ML-r²SCAN predicts that Ni₂Cu₆Au in R3̄m has a plasma frequency of 5.56 eV.

ML-r2SCAN on a learned potential's paths gives Ca migration by the vacancy mechanism in Ca6AuIn2 in P42/mnm (path: the easiest) a migration barrier of 0.44 eV.